In₄MnSr (Cmcm); ML-r²SCAN; formation energy: -0.31 eV/atom
Pa₃NpLi₄C₄Se₄ (P1); ML-r²SCAN; formation energy: -1.05 eV/atom
C₁₄H₃₂Cr₂CoO₁₈ (P-1); ML-r2SCAN+rVV10; formation energy: -0.79 eV/atom
NiPd3Zn (C2/c); ML-r²SCAN; formation energy: -0.23 eV/atom